Crystal & Symmetry & Functional & Product of resistivity and electron mean free path along the least favourable axis [×10⁻¹⁶ Ω m²] \\
\hline
Ag7Zn5 & C2/m & ML-r²SCAN & 12.2 \\
YVRu10Pt & Imm2 & ML-r²SCAN & 14.9 \\